Estimates for ideal, clean interfaces

| Crystal | Method | Remark | W_sep [J/m^2] |
|---|---|---|---|
| hexagonal Ru(0001) grown on cubic Co2FeAl(110) | surrogate r2SCAN+rVV10 | - | 4.82 |
| cubic LuIr2(100) grown on cubic NiAl(110) | surrogate r2SCAN+rVV10 | - | 3.69 |
| cubic MgAg(100) grown on monoclinic ZrO2(11-1) | surrogate r2SCAN+rVV10 | this method failed a lab check: work of separation | 1.24 |
| cubic PdAs2(111) grown on cubic NiAl(110) | surrogate r2SCAN+rVV10 | - | 2.21 |